Surrogate-model predictions

| Compound | Theory | Remark | Work of separation [J/m^2] |
|---|---|---|---|
| Ti2GaN(0001)/AlB2-type YSi2(11-20) junction | surrogate r²SCAN+rVV10 | - | 3.2 |
| LuPd(110)/Ar(110) junction | surrogate r²SCAN+rVV10 | this method failed a lab check: work of separation | 0.1 |
| HfH2(101)/hexagonal C(0001) junction | surrogate r²SCAN+rVV10 | - | 0.4 |
| Ag(110)/V3B2(201) junction | surrogate r²SCAN+rVV10 | - | 2.6 |